According to ML-DFT-r2SCAN, Dion–Jacobson layered perovskite Nb3Ba2CsO10 has an εs of 107.

According to ML-DFT-r2SCAN, Zr2Rh on α-Ga2O3(0001) has an interfacial energy σ of -4.67 J/m².

At the ML-DFT-r2SCAN level, Ca/Si site exchange in Ca3SiS [No. 74] (charge: 0) shows a close anti-site pair energy of 6.08 eV.

According to ML-r2SCAN+rVV10, Tl2HfI2Cl4 [C2/m] has an effective mass of a hole (m*h) of 1.26 m0.

At the ML-RPBE level, the (001) face of Al7PdCa2 [No. 115] shows an O adsorption energy (RPBE) of -1.87 eV.

According to ML-r2SCAN+rVV10, Fe (110) in contact with NaCl (001) (rock salt type) (remark: this method failed a lab check) has a work of interfacial separation per unit area of 0.47 J/m².

At the ML-DFT-HSE06 level, PbFr2Br3Cl [No. 2] shows an estimated E_gap of 3.49 eV.

According to ML-r2SCAN+rVV10 with HSE06 band edges, P4/mmm NbRu(111) on Pbcn MgNb2O6(010), fit 3 (remark: this method failed a lab check) has an Ec − EF at the interface of 0.81 eV.

At the ML-DFT-r2SCAN level, the (210) face of InNd3N [No. 221] shows a WF of 2.85 eV.

At the ML-DFT-r2SCAN level, non-crystalline Ca56Mg21Zr17Zn6 (at.%) (remark: a learned potential made the glass; the modulus is about 15% above a fully relaxed glass's) shows a Young's modulus of elasticity of 23.7 GPa.

According to ML-DFT-r2SCAN, Ga2AgS3F [No. 11] has an effective mass of a hole (m*h) of 1.17 m0.

According to ML-DFT-r2SCAN, AgGaLi2S2O [No. 24] has an effective mass of a hole (m*h) of 1.31 m0.

According to an ML model of a dielectric-dependent hybrid+SOC, the junction between β-(Al0.625Ga0.375)2O3 and β-(Al0.75Ga0.25)2O3, pseudomorphic on β-Al1.25In0.25Ga0.5O3(010) (remark: this method failed a lab check) has a barrier height for electrons going from β-Al1.25Ga0.75O3 to β-Al1.5Ga0.5O3 of 0.18 eV.

At the ML-DFT-r2SCAN level, the (101) face of Sc2SnO2 [No. 139] shows a WF of 3.61 eV.

At the ML-DFT-r2SCAN level, Pb and Ir on each other's sites in IrPb4 [P3121] (charge: 0) shows a close anti-site pair energy of 2.43 eV.

At the ML-DFT-r2SCAN level, CuBeAl2 [I4/mmm] shows a plasma energy ħω_p of 8.17 eV.